Machine-learning estimates, not calculations

formula & symmetry & system & method & remark & result \\
\hline
silicon & - & nearest-neighbor pair of interstitial Cu and Sb replacing a Si atom & surrogate HSE06 & shallow levels aren't counted & E_C − ε(+2/+1) 0.51 eV \\
α-quartz SiO2 & P3221 & first-neighbour pair formed by the S-on-O substitution and a single Be atom replacing Si & ML-estimated HSE06 & shallow levels aren't counted & 0/-1 thermodynamic level below the CBM 3.81 eV \\
monoclinic HfO2 & P21/c & substitutional Re on the Hf site in the first coordination shell of interstitial O & estimated HSE06 & shallow levels aren't counted & energy of the -2/-3 transition below the conduction band bottom 0.43 eV \\